Estimates, from a fitted model

For each compound: ML-estimated total thermal conductivity [W/m·K]; ML-estimated shear modulus μ [GPa]; ML-estimated bulk modulus K [GPa]; ML-estimated enthalpy of formation ΔH_f [eV/at.]; ML-estimated Debye temperature [K]
TlCrTe2: 1.07, 20.1, 37, -0.38, 160
Al5Ho3O12: 9.3, 112, 190, -3.67, 638
Sc0.21Ga0.79N: 16.0, 90, 180, -0.97, 585
Ga0.82B0.18N: 14.8, 126, 210, -0.75, 665
TlLiTe2: 0.93, 9.1, 25, -0.52, 136
Mg0.42Ca0.58S: 5.6, 43.6, 66, -2.16, 453
Cs2O6TeTi: 1.44, 31.1, 54, -2.19, 301
Zr2Co4Sb3: 4.58, 69, 140, -0.50, 349
Cu3NbS3.58Se0.42: 2.92, 26.2, 45, -0.70, 289
Ca0.97Fe0.01Co0.01Mg0.005CO3: 3.03, 35.5, 77, -2.48, 503
Ga2As3 (P21/c, #14): 4.46, 37.2, 63, -0.33, 302
Cu0.88Ag0.095Li0.005InTe2: 2.48, 18.8, 41, -0.33, 190
KAsH6N2O7: 1.00, 9.9, 21, -0.88, 299
NbW2O5Cl3: 4.12, 31.5, 51, -1.95, 261
Cr0.01BeAl1.99O4: 31.2, 162, 250, -3.43, 1050
PbTeSe4: 0.60, 13.6, 30, -0.16, 154